ML estimates

Rh4Sr3Zn2 (C2/m)
functional: ML-r²SCAN
bulk modulus B0: 72 GPa

C2NaO6Sm (Pmc21)
functional: ML-r²SCAN
modulus of rigidity: 37.7 GPa

LaAlPd2 (Amm2)
functional: ML-r²SCAN
predicted Eg: 0.00 eV

Ge3OS2Y6 (P-6), neutral Y monovacancy (V_Y), Y-rich regime
functional: ML-r²SCAN
E_form: 3.53 eV

Fe0.6Ga0.15Mg0.14Nb0.11 glass
functional: ML-r²SCAN
remark: a learned potential made the glass
mass density (ρ): 6.77 g/cm³

CrSnTe3 (P21/m)
functional: ML-r2SCAN+rVV10
E_form: -0.32 eV per atom

amorphous B72H28 at 2.279 g/cm³
functional: ML-r2SCAN+rVV10
remark: a learned potential made the glass
formation energy relative to the pure elements: 0.18 eV per atom

P21/m ZrS3(001) on Pnma CaMnO3(100)
functional: ML-r2SCAN+rVV10
remark: this method failed a lab check
work of interfacial separation: 0.37 J/m2

Ba6InI5 (C2/m)
functional: ML-r2SCAN+rVV10
plasma frequency ωp: 2.59 eV

ordered Sn0.25Ge0.75O2 (Immm), Rh substituting for Ge (Rh_Ge), in the growth regime where the defect forms most readily
functional: ML-r2SCAN with HSE06 band edges
remark: further charges may be stable
formation energy for EF in the middle of the band gap: 0.36 eV

InPTi3 (110) (Pm-3m)
functional: ML-r2SCAN+rVV10
surface energy γ: 1.94 J/m2

O6V2Zr (001) (C2/m)
functional: ML-r2SCAN+U+rVV10
ionisation energy: 5.44 eV

RaO2 (I4/mmm)
functional: ML-r2SCANh
E_form: -1.97 eV per atom

SrNb2O6 (C2221), (310) surface, from the bulk band edges
functional: ML-r²SCAN
ionisation energy: 7.00 eV

Co(Pt) alloy at 800 K
functional: ML-r²SCAN
ΔG_seg (bulk → GB): -0.30 eV

Ag2AsCsO4 (Pna21)
functional: ML-r²SCAN
remark: without LO-TO splitting
ω_max(Γ): 828 cm^-1

ZnAl2Ge2O8 (P-3), (0001) surface, from the bulk band edges
functional: ML-HSE
ionisation energy: 8.62 eV

Nb0.8Si0.2O1.37N0.15 deposited on GaN
functional: ML-r2SCAN with hybrid band edges
remark: a learned potential made the glass; this method failed a lab check
conduction band offset (barrier for electrons): 0.66 eV

Mg3NaO4Rb (131) (Cm)
functional: ML-r²SCAN
surface energy γ: 0.88 J/m2

amorphous Si73Y14Mg13 oxynitride with 38% N
functional: ML-HSE
remark: a learned potential made the glass
predicted gap with tail states: 4.46 eV

La3Sn7 deposited on GaN(000-1)
functional: ML-r²SCAN
specific interfacial energy: 0.97 J/m2

In3LaNi (012) (Pnma)
functional: ML-r²SCAN
surface energy γ: 0.99 J/m2

crystalline Al3Mo on amorphous ZrO2 with 4.5 O/nm² between them
functional: ML-r²SCAN
remark: a learned potential made the glass; this method failed a lab check
WF_eff: 3.69 eV

GePt5Sn4Ta4 (I-4)
functional: ML-HSE
predicted Eg: 1.44 eV

C49 HfGe2(001)/C54 RuAl2(101) Schottky contact
functional: ML-r2SCAN+rVV10 with HSE06 band edges
remark: this method failed a lab check
n-SBH: 0.71 eV

AgIn4Zr (P4/mmm)
functional: ML-r²SCAN
bulk modulus B0: 73 GPa

C16H12FeO2Se (110) (Pmm2), from the bulk band edges
functional: ML-HSE
ionisation energy: 5.66 eV

CuPd(110) on ThO2(111) (fluorite structure)
functional: ML-r2SCAN+rVV10 with HSE06 band edges
n-SBH: 2.87 eV

Hf2Np2Se6Si6Tc3 (Cmmm)
functional: ML-GGA-PBEsol
modulus of rigidity: 64 GPa

La3Hf2SiAs3O18 (P2/c)
functional: ML-r2SCAN+rVV10
modulus of rigidity: 56 GPa

Be3HgTe4 (P42/mcm)
functional: ML-r²SCAN
electronic contribution to the dielectric constant from r2SCAN: 8.1

Ta3TeZn (Cmcm)
functional: ML-r²SCAN
E_form: -0.06 eV per atom